Machine-learning estimates, not calculations

## La (111) bonded to B-terminated MoB2 (0001) (rhombohedral MoB2 type)
estimated r2SCAN+rVV10 results
remark: this method has passed no lab check, and failed one on pairs that react
separation work: 3.9 J m-2

## Li (100)/Na2Se (111) junction
estimated r2SCAN+rVV10 results
remark: this method failed a lab check: work of separation
ideal work of separation (W_sep): 0.4 J m-2

## IrSi (101)/TiRe (110) junction
estimated r2SCAN+rVV10 results
ideal work of separation (W_sep): 5 J m-2

## CoAl (110) bonded to TiO2 (110) (brookite structure)
estimated r2SCAN+rVV10 results
remark: this method failed a lab check: a work of adhesion's change between two substrates
separation work: 1 J m-2

## P4/mmm MnPt(110) on Pnma Cr3C2(101)
estimated r2SCAN+rVV10 results
ideal work of separation (W_sep): 4 J m-2

## CaI2 (0001)/GaP (110) junction
estimated r2SCAN+rVV10 results
ideal work of separation (W_sep): 0.2 J m-2

## Co2MnSi (110)/Ru (10-11) junction
estimated r2SCAN+rVV10 results
ideal work of separation (W_sep): 4.9 J m-2

## TmNiSb (110)/cubic GeTe (100) junction
estimated r2SCAN+rVV10 results
ideal work of separation (W_sep): 1.4 J m-2